Machine-learning estimates, not calculations

| crystal | functional | remark | result |
|---|---|---|---|
| WC-type MoP (0001)/cubic PbSe (100) interface | ML-r2SCAN+rVV10 | this method failed a lab check: work of separation | separation work 2.66 J/m2 |
| I4/mmm Mn2Au(001) on Im-3m Na(100) | ML-r2SCAN+rVV10 | - | separation work 1.31 J/m2 |
| B2 ErMg (111)/cubic Na$_2$S (111) interface | ML-r2SCAN+rVV10 | this method failed a lab check: work of separation | separation work 0.71 J/m2 |
| rock-salt InTe (110)/orthorhombic YAlO$_3$ (100) interface | ML-r2SCAN+rVV10 | this method failed a lab check: work of separation | separation work 0.66 J/m2 |
| La (001) bonded to rhombohedral MoB2-type MoB$_2$ (10−14) | ML-r2SCAN+rVV10 | this method has passed no lab check, and failed one on pairs that react | ideal work of separation (W$_{sep}$) 2.79 J/m2 |
| Pm-3m HoHg(111) on Pmmn Cu3Al(100) | ML-r2SCAN+rVV10 | - | separation work 2.49 J/m2 |
| rhombohedral MgB$_9$N (0001)/hexagonal AgCoO$_2$ (0001) interface | ML-r2SCAN+rVV10 | - | separation work 2.35 J/m2 |
| tetragonal NbPd$_3$ (001)/tetragonal AcOCl (001) interface | ML-r2SCAN+rVV10 | this method failed a lab check: work of separation | separation work 0.8 J/m2 |
| orthorhombic LaRh (111)/cubic LaS (100) interface | ML-r2SCAN+rVV10 | - | separation work 1.26 J/m2 |
| hexagonal VB$_2$ (10-12)/orthorhombic Zn$_2$SnO$_4$ (010) [spinel (110)] interface | ML-r2SCAN+rVV10 | this method failed a lab check: work of separation | separation work 3.44 J/m2 |
| cubic TiRu (100)/orthorhombic SrRuO$_3$ (010) interface | ML-r2SCAN+rVV10 | - | separation work 5.73 J/m2 |
| R-3c Ti2O3(01-12) on Fm-3m Ir2P(110) | ML-r2SCAN+rVV10 | - | separation work 2.24 J/m2 |
| Pb (001) bonded to N-terminated ε-Fe2N-type Ta$_2$N (11−21) | ML-r2SCAN+rVV10 | this method has passed no lab check, and failed one on pairs that react | ideal work of separation (W$_{sep}$) 0.96 J/m2 |
| trigonal HfS$_2$ (0001)/cubic SrSe (100) interface | ML-r2SCAN+rVV10 | - | separation work 0.32 J/m2 |
| cubic TiW (110) [bcc (110)]/tetragonal Si$_3$Ge (112) [diamond structure (110)] interface | ML-r2SCAN+rVV10 | this method failed a lab check: work of separation | separation work 3.66 J/m2 |
| hexagonal FeSn (0001)/C15 YPt$_2$ (111) interface | ML-r2SCAN+rVV10 | - | separation work 3.54 J/m2 |
| orthorhombic BaB$_2$Se$_6$ (001)/cubic NaCl (110) interface | ML-r2SCAN+rVV10 | - | separation work 0.24 J/m2 |
| fcc Pt (110)/perovskite NdScO$_3$ (001) interface | ML-r2SCAN+rVV10 | this method failed a lab check: work of separation | separation work 2.27 J/m2 |
| rhombohedral RbIO$_3$ (11-20)/orthorhombic Y$_3$GaO$_6$ (110) interface | ML-r2SCAN+rVV10 | - | separation work 0.79 J/m2 |
| orthorhombic Ru$_2$Si (001)/tetragonal TaAs (101) interface | ML-r2SCAN+rVV10 | - | separation work 3.87 J/m2 |
| Na (110) bonded to anti-anatase-type Mo$_2$N (101) | ML-r2SCAN+rVV10 | this method has passed no lab check, and failed one on pairs that react | ideal work of separation (W$_{sep}$) 1.48 J/m2 |
| Pnma MoO3(100) on R-3m RbLaO2(0001) | ML-r2SCAN+rVV10 | - | separation work 0.61 J/m2 |
| B2 TiTc (110)/olivine-type BeAl$_2$O$_4$ (010) interface | ML-r2SCAN+rVV10 | this method failed a lab check: work of separation | separation work 1.86 J/m2 |
| fcc Au (110)/orthorhombic YGe (111) interface | ML-r2SCAN+rVV10 | - | separation work 2.39 J/m2 |
| enargite-type Cu$_3$PSe$_4$ (110)/enargite Cu$_3$AsS$_4$ (110) interface | ML-r2SCAN+rVV10 | - | separation work 0.66 J/m2 |
| CuZn(110) on YAlO3(001) (orthorhombic perovskite structure) | ML-r2SCAN+rVV10 | this method failed a lab check: a work of adhesion's change between two substrates | ideal work of separation (W$_{sep}$) 1.22 J/m2 |
| orthorhombic ZrGe$_2$ (010)/fluorite CaF$_2$ (110) interface | ML-r2SCAN+rVV10 | this method failed a lab check: work of separation | separation work 0.94 J/m2 |
| trigonal SrZn$_2$As$_2$ (0001)/orthorhombic ThS$_2$ (001) interface | ML-r2SCAN+rVV10 | - | separation work 1.14 J/m2 |
| cubic CoSi (100)/cubic Ir$_3$Ge$_7$ (100) interface | ML-r2SCAN+rVV10 | - | separation work 2.55 J/m2 |
| hexagonal PdTe (10-10)/orthorhombic CaTiO$_3$ (010) interface | ML-r2SCAN+rVV10 | this method failed a lab check: work of separation | separation work 0.47 J/m2 |
| Pb (001) bonded to rock salt-type CaO (110) | ML-r2SCAN+rVV10 | this method failed a lab check: a work of adhesion's change between two substrates | ideal work of separation (W$_{sep}$) 0.9 J/m2 |
| cubic BP (110)/monoclinic Ga$_2$Se$_3$ (010) interface | ML-r2SCAN+rVV10 | - | separation work 0.92 J/m2 |